Approximate values: calculated results with some random noise added.

At the approximate HSE06 hybrid DFT level, the binding energy (positive if they attract) (between neutral defects) for the F-N pair (F$_{O}$–N$_{O}$) in anatase TiO$_2$ is 2.1 eV.
For a system consisting of the Sc-Sn pair (Sc$_{Hf}$–Sn$_{Hf}$) in monoclinic HfO$_2$ (P2$_1$/c), the approximate HSE06 hybrid DFT binding energy (positive if they attract) (between neutral defects) is about -0.27 eV.
Property: binding energy (positive if they attract) (between neutral defects); system: the Mg-vacancy pair (Mg$_{Ga}$–Vac$_{P}$) in GaP (remark: v_P can rearrange into a lower defect); approximate HSE06 hybrid DFT value: about 2.7 eV.
Approximate HSE06 hybrid DFT puts the binding energy (positive if they attract) (between neutral defects) for the Al-N pair (Al$_{C}$–N$_{C}$) in diamond (C) at about 5.52 eV.
What does approximate HSE06 hybrid DFT give for the binding energy (positive if they attract) (between neutral defects) of the F-vacancy pair (F$_{O}$–Vac$_{Zr}$) in monoclinic HfZrO$_4$ (Pc, alloy in an ordered configuration) (remark: the host may rearrange around F_O–v_Zr(0); F_O–v_Zr can rearrange into a lower defect; v_Zr(0) can rearrange into a lower defect; the host may rearrange around v_Zr(0); v_Zr can rearrange into a lower defect)? about 4.8 eV.
The entry for the Be-Sc pair (Be$_{Al}$–Sc$_{Al}$) in AlN records the approximate HSE06 hybrid DFT binding energy (positive if they attract) (between neutral defects) as 0.21 eV.
Based on approximate HSE06 hybrid DFT, the binding energy (positive if they attract) (between neutral defects) for the Ge-Mg pair (Ge$_{Si}$–Mg$_{Si}$) in 4H-SiC is estimated at 0.1 eV.
The entry for a vacancy of W next to a vacancy of W in 2H-WSe2 (P63/mmc) records the approximate HSE06 hybrid DFT binding energy (positive if they attract) (between neutral defects) as 2.6 eV.
According to approximate HSE06 hybrid DFT, the binding energy (positive if they attract) (between neutral defects) for C on N's site next to C on N's site in wurtzite GaN (P63mc) equals 0.35 eV.
Method: approximate HSE06 hybrid DFT; property: binding energy (positive if they attract) (between neutral defects); structure: the Mo-H pair (Mo$_{W}$–H$_{i}$) in 2H-WSe$_2$; value: about 0.17 eV.
If you need the binding energy (positive if they attract) (between neutral defects) for Sb on Si's site next to Sb on Si's site in zinc-blende SiGe (F-43m, an ordered alloy), approximate HSE06 hybrid DFT gives -0.31 eV.
[approximate HSE06 hybrid DFT] The binding energy (positive if they attract) (between neutral defects) for the P-vacancy pair (P$_{Si}$–Vac$_{C}$) in zinc-blende SiC is 0.52 eV.
